Estimates for ideal, clean interfaces

compound	theory	remark	result
rock-salt LiI (111) with a cubic PbS (111) overlayer	ML-predicted r²SCAN+rVV10	-	work per unit area to separate the interface into two free surfaces 0.76 J/m2
Cmcm ZrSi(001) on Pnma NiSi(011)	ML-predicted r²SCAN+rVV10	-	work per unit area to separate the interface into two free surfaces 2.98 J/m2
Sr (001)/BeO (11$\bar{2}$0) stack	ML-predicted r²SCAN+rVV10	this method failed a lab check: a work of adhesion's change between two substrates	reversible work per unit area to separate the interface into two free surfaces 0.47 J/m2
rhombohedral KYS$_{2}$ (0001) with a bcc V (111) overlayer	ML-predicted r²SCAN+rVV10	this method failed a lab check: work of separation	work per unit area to separate the interface into two free surfaces 0.46 J/m2
Fm-3m LaH2(111) on Pnma SnS(100)	ML-predicted r²SCAN+rVV10	this method failed a lab check: work of separation	work per unit area to separate the interface into two free surfaces 0.82 J/m2
Cmcm SnSe(010) on P21/c As2Se3(010)	ML-predicted r²SCAN+rVV10	-	work per unit area to separate the interface into two free surfaces 0.37 J/m2
Pm-3m PrHg(111) on I4/mmm WSi2(110)	ML-predicted r²SCAN+rVV10	-	work per unit area to separate the interface into two free surfaces 2.48 J/m2
hexagonal MoSe$_{2}$ (0001) with an orthorhombic ScAlO$_{3}$ (110) overlayer	ML-predicted r²SCAN+rVV10	-	work per unit area to separate the interface into two free surfaces 0.34 J/m2